Approximate values: calculated results with some random noise added.

The approximate dielectric-dependent hybrid with spin–orbit coupling functional places the valence band lineup (β-Al1.5In0.25Ga0.25O3 measured from β-AlIn0.5Ga0.5O3) for the β-Al1.5In0.25Ga0.25O3/β-AlIn0.5Ga0.5O3 heterojunction (substrate: β-AlIn0.5Ga0.5O3(010)) (remark: this method failed a lab check: barrier for holes) at -0.15 eV.
Based on approximate HSE06 with spin–orbit coupling, the valence band lineup (In0.75Ga0.25As0.3125P0.6875 measured from InP) for the In0.75Ga0.25As0.3125P0.6875/InP heterojunction (substrate: InP(001)) is estimated at 0.14 eV.
For the valence band lineup (LaScO3 measured from La0.5Bi0.5Al0.25Sc0.75O3) of the LaScO3/La0.5Bi0.5Al0.25Sc0.75O3 heterojunction (substrate: La0.5Bi0.5Al0.25Sc0.75O3(001)), approximate dielectric-dependent hybrid with spin–orbit coupling yields -0.86 eV.
Within approximate HSE06 with spin–orbit coupling, the valence band lineup (Ge measured from In0.0625Al0.25Ga0.6875As) for the Ge/In0.0625Al0.25Ga0.6875As heterojunction (substrate: Ge(110)) comes to 0.7 eV.
The entry for Ge/Si0.3125Ge0.6875 on Si0.25Ge0.75(001) records the approximate HSE06 with spin–orbit coupling valence band lineup (Ge measured from Si0.3125Ge0.6875) as about 0.46 eV.
Note that the approximate HSE06 with spin–orbit coupling valence band lineup (GaN measured from In0.25Al0.375Ga0.375N) for the GaN/In0.25Al0.375Ga0.375N heterojunction (substrate: GaN(0001)) (remark: this method failed a lab check: barrier for holes) is -0.22 eV.
When the HgMgS (Hg content 6.25%)/Ge heterojunction (substrate: Ge(110)) is treated with approximate HSE06 with spin–orbit coupling, the valence band lineup (Hg0.0625Mg0.9375S measured from Ge) is about -2.9 eV.
As for In0.25Al0.4375Ga0.3125N/GaN on GaN(0001) (remark: this method failed a lab check: barrier for holes), the valence band lineup (In0.25Al0.4375Ga0.3125N measured from GaN) with approximate HSE06 with spin–orbit coupling comes out at -0.10 eV.
Going by approximate HSE06 with spin–orbit coupling, the valence band lineup (In0.625Ga0.375As measured from In0.75Ga0.25P) for In0.625Ga0.375As/In0.75Ga0.25P on InP(001) should be about 0.27 eV.
The entry for the Al0.625Ga0.375As0.0625Sb0.9375/InAs heterojunction (substrate: InAs(001)) records the approximate HSE06 with spin–orbit coupling valence band lineup (Al0.625Ga0.375As0.0625Sb0.9375 measured from InAs) as 0.2 eV.
